- K16BiAs15 (I-43m): ML-r2SCAN electronic permittivity by r2SCAN 6.16
- H40 N2 Zr26 (P-1): ML-HSE06 estimated band gap 0.00 eV
- orthorhombic BiGaO₃(001) grown on orthorhombic BaSiN₂(010): ML-r2SCAN+rVV10 (remark: this method failed a lab check) work of separation 0.58 J/m²
- HfZn₂/In₂AsP(110) stack: ML-r2SCAN with HSE06 band edges (remark: this method failed a lab check) electron barrier -0.16 eV
- Na2 O6 Sn1 Te1 (R3), neutral Vac_O defect, O-rich: ML-HSE06 defect formation energy 2.87 eV
- Sr₂CaPdPt₈ intermetallic (R-3m), (12-32)-oriented surface: ML-r2SCAN work function 3.81 eV
- amorphous Sb52Y29Mg19 oxide: ML-r2SCAN (remark: a learned potential made the glass) estimated gap with tail states 3.09 eV
- thallium gold sulfide TlAu₃₁S₁₆ (R-3m): ML-r2SCAN electronic permittivity 7.51
- ML PdS₂ supported on Nb(110): ML-r2SCAN+rVV10 with HSE06 band edges (remark: this method failed a lab check) electron barrier 1.27 eV
- a-SiO₂/a-HfO₂ interface with Ba–Ag oxide interlayer (cation ratio 75:25): ML-r2SCAN (remark: a learned potential made the glass; this method failed a lab check; the HfO2 is largely crystalline) threshold shift -1.344 V
- KTlBa2I6 (R3): ML-HSE06 estimated band gap 4.41 eV
- Bi2 Sb1 Sn1 (P4/mmm): ML-r2SCAN+rVV10 energy of formation 0.09 eV/atom
- At6 B2 Pb3 Ru1 Y6 (I4/m): ML-r2SCAN+rVV10 shear modulus 18.1 GPa
- rubidium rhodium uranium selenide RbRhUSe₃ (Cmcm): ML-r2SCAN+rVV10 plasma frequency 1.59 eV
- Zn10Ga3Fe39Pd2 (P-1): ML-HSE06 estimated band gap 0.00 eV
- Ca2Ir3O8 (C2/m): ML-HSE06 electronic permittivity 6.58
- tetragonal MnIr(101) grown on rhombohedral KBrO₃(11-20): ML-r2SCAN+rVV10 (remark: this method failed a lab check) work of separation 2.14 J/m²
- Rb2HfF6 (P-3m1): ML-r2SCAN hole mass 16.4 m_e
- Cl3 O10 Re8 (P1): ML-r2SCAN+U hole mass 15.2 m_e
- La3AlO6 (Cmc21), Fe on Al's site: ML-r2SCAN with HSE06 band edges (remark: further charges may be stable) transition level above valence band (+1/0) 1.36 eV
- W3Sb on amorphous HfO2: ML-r2SCAN (remark: a learned potential made the glass; this method failed a lab check) effective work function 4.30 eV
- hexagonal Mg(0001) grown on rhombohedral GaBO₃(10-14): ML-r2SCAN+rVV10 (remark: this method failed a lab check) work of separation 1.09 J/m²
- zircon-type LaPO₄, Oᵢ defect: ML-HSE06 (remark: further charges may be stable) transition level above valence band (+1/0) 0.91 eV
- indium aluminum antimonide In₂Al₃Sb₅ (I-4m2), neutral Vac_Al defect, Al-rich: ML-r2SCAN+rVV10 defect formation energy 2.72 eV